Neural-network predictions.

Crystal, Symmetry, System, Theory, Remark, Result
Cu(Rh) alloy at 550 K, -, -, ML-r²SCAN, -, free energy of segregation to grain boundaries -0.13 eV
"In0.9375Ga0.0625As0.9375Sb0.0625–In0.5Al0.5As0.9375Sb0.0625 heterointerface, strained to InAs (001)", -, -, ML-HSE06 with spin–orbit coupling, this method failed a lab check, hole barrier from the first layer into the second 0.12 eV
Mg3O2S, "Pmm2, No. 25", 300 K, ML-r2SCAN+rVV10, -, isotopically pure lattice thermal conductivity 16.4 W/(m K)
YCuSn3, "Pbcm, No. 57", -, ML-r²SCAN, -, bulk modulus 71 GPa